- c-BN (110) covered by Ca5Ge3: ML-r2SCAN with HSE06 band edges (remark: this method failed a lab check) E_c − E_F at the interface 2.11 eV
- AlGaN2 (0001) covered by indium triphosphide: ML-r2SCAN with HSE06 band edges (remark: this method failed a lab check) E_c − E_F at the interface 1.28 eV
- zinc oxide (0001) covered by Er5Si3: ML-r2SCAN with HSE06 band edges (remark: this method failed a lab check; 4f levels left out) E_c − E_F at the interface -0.43 eV
- InAlP2 (110) covered by Ni3Ge: ML-r2SCAN with HSE06 band edges (remark: this method failed a lab check) E_c − E_F at the interface 1.01 eV
- Mo2B on InGaP2(001): ML-r2SCAN with HSE06 band edges (remark: this method failed a lab check) E_c − E_F at the interface 0.77 eV
- gallium phosphide (110) covered by V2Ga5: ML-r2SCAN with HSE06 band edges (remark: this method failed a lab check) E_c − E_F at the interface 1.25 eV
- silicon (001) covered by V3Ir: ML-r2SCAN with HSE06 band edges (remark: this method failed a lab check) E_c − E_F at the interface 0.55 eV
- zinc oxide (10-10) covered by Ti2Pd: ML-r2SCAN with HSE06 band edges (remark: this method failed a lab check) E_c − E_F at the interface -0.28 eV
- zinc oxide (000-1) covered by gallium: ML-r2SCAN with HSE06 band edges (remark: this method failed a lab check) E_c − E_F at the interface -0.28 eV
- CrSi on Si(110): ML-r2SCAN with HSE06 band edges (remark: this method failed a lab check) E_c − E_F at the interface 0.49 eV
- N-terminated diamond (111) covered by Ag3Sn: ML-r2SCAN with HSE06 band edges (remark: this method failed a lab check) E_c − E_F at the interface 0.46 eV
- diamond (001) covered by AuCu3: ML-r2SCAN with HSE06 band edges (remark: this method failed a lab check) E_c − E_F at the interface 4.44 eV
- aluminum nitride (000-1) covered by MoIr: ML-r2SCAN with HSE06 band edges (remark: this method failed a lab check) E_c − E_F at the interface 2.54 eV
- AlGaN2 (0001) covered by MgLa: ML-r2SCAN with HSE06 band edges (remark: this method failed a lab check) E_c − E_F at the interface 0.84 eV
- AlGaN2 (10-10) covered by ScPd2Ga: ML-r2SCAN with HSE06 band edges (remark: this method failed a lab check) E_c − E_F at the interface 1.70 eV
- YNi3 on Si(111): ML-r2SCAN with HSE06 band edges (remark: this method failed a lab check) E_c − E_F at the interface 0.39 eV
- gallium antimonide (001) covered by trinickel boride: ML-r2SCAN with HSE06 band edges (remark: this method failed a lab check) E_c − E_F at the interface 0.42 eV
- aluminum antimonide (001) covered by NbAu2: ML-r2SCAN with HSE06 band edges (remark: this method failed a lab check) E_c − E_F at the interface 1.03 eV
- diamond (110) covered by indium bismuthide: ML-r2SCAN with HSE06 band edges (remark: this method failed a lab check) E_c − E_F at the interface 4.09 eV
- 4H-SiC (0001) covered by RhPb2: ML-r2SCAN with HSE06 band edges (remark: this method failed a lab check) E_c − E_F at the interface 1.37 eV
- RuB2 on AlGaN2(000-1): ML-r2SCAN with HSE06 band edges (remark: this method failed a lab check) E_c − E_F at the interface 1.23 eV
- Pd5B2 on Si(110): ML-r2SCAN with HSE06 band edges (remark: this method failed a lab check) E_c − E_F at the interface 0.59 eV
- germanium (110) covered by YAu: ML-r2SCAN with HSE06 band edges (remark: this method failed a lab check) E_c − E_F at the interface 0.48 eV
- AlGaAs2 (001) covered by LaOs2: ML-r2SCAN with HSE06 band edges (remark: this method failed a lab check) E_c − E_F at the interface 0.60 eV